Compound & Space group & System & Functional & Remark & Valence band maximum below the vacuum level [eV] \\
\hline
(010) orthorhombic CsFeS2 surface & Immm & from the bulk band edges & ML-HSE06 & - & 5.34 \\
Rb2SrF4 & Pnma & (001) surface, from the bulk band edges & ML-HSE06 & - & 7.65 \\
(20-1) monoclinic IrBr2 surface & C2/m & from the bulk band edges & ML-r2SCAN+U+rVV10 & - & 5.92 \\
Sr18H20Ni2I2N2O4Se2 & P-1 & (12-2) surface, from the bulk band edges & ML-r2SCAN+rVV10 & - & 3.58 \\
SrHfSiO5 & C2/c & (100) surface, from the bulk band edges & ML-r²SCAN & - & 6.78 \\
(100) monoclinic Cs3RbV2O7 surface & C2/m & from the bulk band edges & ML-HSE06 & - & 5.46 \\
(101) tetragonal AuGaTe2 surface & I-42m & from the bulk band edges & ML-HSE06 & - & 5.50 \\
(10-10) hexagonal La(CO3)F surface & P-62m & from the bulk band edges & ML-HSE06 & - & 7.26 \\
(110) cubic Sr2NiTeO6 surface & Fm-3m & from the bulk band edges & ML-r²SCAN & - & 6.67 \\
(010) monoclinic TmHO surface & P2_1/c & from the bulk band edges & ML-r²SCAN & 4f levels left out & 5.86 \\
ScAl6CrTe6Se6 & P-1 & (001) surface, from the bulk band edges & ML-HSE06 & - & 6.11 \\
(110) monoclinic CaMgRu2O6 surface & C2/c & from the bulk band edges & ML-HSE06 & - & 5.89 \\
(013) orthorhombic BaMgH3Cl surface & Pnma & from the bulk band edges & ML-HSE06 & - & 5.75 \\
(001) monoclinic Ra2Ca(BO3)2 surface & C2/m & from the bulk band edges & ML-HSE06 & - & 4.63 \\
La2NiTiO6 & R-3 & (21-34) surface, from the bulk band edges & ML-r2SCAN+U & - & 5.64 \\
(001) monoclinic BaCo2GeO6 surface & C2/c & from the bulk band edges & ML-r2SCAN+U & - & 4.27 \\
(010) orthorhombic UMoO6 surface & Amm2 & from the bulk band edges & ML-HSE06 & - & 9.01 \\
(001) orthorhombic C6H8MnO4S2 surface & P2_12_12 & from the bulk band edges & ML-r²SCAN & - & 5.00 \\
(101) tetragonal Sr4As2S surface & I-42d & from the bulk band edges & ML-HSE06 & - & 3.41 \\
orthorhombic NH4VO2(HPO4) & Pca2_1 & (210) slab, from the bulk band edges & ML-r2SCAN+rVV10 & - & 7.67 \\
SrInON & P21/c & (011) surface, from the bulk band edges & ML-r²SCAN & - & 3.75 \\
(010) orthorhombic AuAlSe2 surface & Ibam & from the bulk band edges & ML-r2SCAN+rVV10 & - & 5.42 \\
(110) monoclinic La7InAl7ZrO24 surface & Cm & from the bulk band edges & ML-HSE06 & - & 3.84 \\
(110) orthorhombic LaTa3O9 surface & Pmmm & from the bulk band edges & ML-r²SCAN & - & 6.64 \\